# Properties predicted by machine learning for real and hypothetical materials (not simulated directly)

Within an ML model of the study of adsorption in HSE06+D4 (starting from r2SCAN's structures), the (11-1) surface of Y2Zr5N8 [C2/m, No. 12] is found to have a ΔE_N* (HSE06+D4) of 0.5 eV.
BeS [P-3m1] (temperature: 300) was studied in ML-r2SCAN+rVV10, where its lattice contribution to the thermal conductivity at 300 K (directional average, single isotope per element, r2SCAN + BTE) equals 93 W m-1 K-1.
Within ML-DD-r2SCANH with spin-orbit coupling, ScInTe3 [R3m] is found to have an estimated band gap of 1.1 eV.
a-Hf–Al–As–Sb (66 at.% Hf, 4 at.% Al, 21 at.% As and 9 at.% Sb) was studied in ML-r2SCAN with HSE06's shift (remark: a learned potential made the glass; this method failed a lab check), where its estimated E_Tauc equals 2.7 eV.